non-crystalline As₀.₁₈Sb₀.₀₉Te₀.₁₃Se₀.₆; ML-r2SCAN with HSE06's shift (remark: a learned potential made the glass; this method failed a lab check); estimated Tauc gap 1.16 eV
non-crystalline barium aluminum oxynitride (Al/(Ba+Al) = 0.42, N/(N+O) = 0.45); ML-r2SCAN with HSE06's shift (remark: a learned potential made the glass; this method failed a lab check); estimated Tauc gap 2.74 eV
non-crystalline Al₀.₆₄Ti₀.₃₆O₁.₆₈; ML-r2SCAN with HSE06's shift (remark: a learned potential made the glass; this method failed a lab check); estimated Tauc gap 4.27 eV
non-crystalline Hf₀.₅₃Nb₀.₂₇Ta₀.₂O₂.₂₃₅; ML-r2SCAN with HSE06's shift (remark: a learned potential made the glass; this method failed a lab check); estimated Tauc gap 4.41 eV
amorphous Ga29Ge5Se66; ML-r2SCAN with HSE06's shift (remark: a learned potential made the glass; this method failed a lab check); estimated Tauc gap 1.56 eV
non-crystalline Al₀.₅₆Hf₀.₃₆Y₀.₀₈O₁.₆₈; ML-r2SCAN with HSE06's shift (remark: a learned potential made the glass; this method failed a lab check); estimated Tauc gap 5.81 eV
non-crystalline Zn₀.₈₇Hf₀.₁₃O₁.₁₃; ML-r2SCAN with HSE06's shift (remark: a learned potential made the glass; this method failed a lab check); estimated Tauc gap 2.64 eV
non-crystalline Ca₀.₅₂La₀.₃₄Ba₀.₁₄O₁.₁₇; ML-r2SCAN with HSE06's shift (remark: a learned potential made the glass; this method failed a lab check); estimated Tauc gap 4.36 eV
non-crystalline Al₀.₄₄Si₀.₅₆; ML-r2SCAN with HSE06's shift (remark: a learned potential made the glass; this method failed a lab check); estimated Tauc gap 1.73 eV
non-crystalline Ge₀.₄₇Sb₀.₁₉Te₀.₃₄; ML-r2SCAN with HSE06's shift (remark: a learned potential made the glass; this method failed a lab check); estimated Tauc gap 0.32 eV
non-crystalline Al₀.₃₈In₀.₃₈Y₀.₂₄O₁.₅; ML-r2SCAN with HSE06's shift (remark: a learned potential made the glass; this method failed a lab check); estimated Tauc gap 3.58 eV
amorphous Sn52In38Si10 oxide; ML-r2SCAN with HSE06's shift (remark: a learned potential made the glass; this method failed a lab check); estimated Tauc gap 2.38 eV
amorphous Hf60Ge40 oxide; ML-r2SCAN with HSE06's shift (remark: a learned potential made the glass; this method failed a lab check); estimated Tauc gap 5.17 eV
non-crystalline magnesium silicon oxynitride (Si/(Mg+Si) = 0.43, N/(N+O) = 0.07); ML-r2SCAN with HSE06's shift (remark: a learned potential made the glass; this method failed a lab check); estimated Tauc gap 5.37 eV
non-crystalline Si₀.₁₇As₀.₀₈Te₀.₇₅; ML-r2SCAN with HSE06's shift (remark: a learned potential made the glass; this method failed a lab check); estimated Tauc gap 0.83 eV
non-crystalline Se₀.₆₉S₀.₃₁; ML-r2SCAN with HSE06's shift (remark: a learned potential made the glass; this method failed a lab check); estimated Tauc gap 1.69 eV
non-crystalline Ag₀.₀₅Sb₀.₉₅; ML-r2SCAN with HSE06's shift (remark: a learned potential made the glass; this method failed a lab check); estimated Tauc gap 0.32 eV
non-crystalline Ta₀.₀₅Zn₀.₀₄Te₀.₄₉Se₀.₄₂; ML-r2SCAN with HSE06's shift (remark: a learned potential made the glass; this method failed a lab check); estimated Tauc gap 0.76 eV
amorphous Hf70Al30 oxynitride with 35% N; ML-r2SCAN with HSE06's shift (remark: a learned potential made the glass; this method failed a lab check); estimated Tauc gap 3.73 eV
amorphous As9Te6Se74Sn11; ML-r2SCAN with HSE06's shift (remark: a learned potential made the glass; this method failed a lab check); estimated Tauc gap 1.22 eV
amorphous Pb55B45 oxynitride with 13% N; ML-r2SCAN with HSE06's shift (remark: a learned potential made the glass; this method failed a lab check); estimated Tauc gap 3.40 eV
amorphous S68Si14Te18; ML-r2SCAN with HSE06's shift (remark: a learned potential made the glass; this method failed a lab check); estimated Tauc gap 1.27 eV
amorphous Si80Zr16B4 oxide; ML-r2SCAN with HSE06's shift (remark: a learned potential made the glass; this method failed a lab check); estimated Tauc gap 6.11 eV
non-crystalline Sn₀.₄₅Ga₀.₃₇Zn₀.₁₈O₁.₆₃₅; ML-r2SCAN with HSE06's shift (remark: a learned potential made the glass; this method failed a lab check); estimated Tauc gap 2.46 eV